amorphous Ag59Ga41 by ML-r2SCAN+rVV10 (remark: a learned potential made the glass) -> density (d) 7.9 g cm⁻³
TiRe/Ga2AsP (001) Schottky contact by ML-r²SCAN -> interfacial energy σ 0.4 J/m2
La2AgN [Cmcm] by ML-r²SCAN -> free-carrier plasma frequency 3.1 eV
phosphorene monolayer/titanium diselenide interface by ML-r2SCAN+rVV10 with HSE06 band edges (remark: this method failed a lab check) -> Φ_Bn 1.3 eV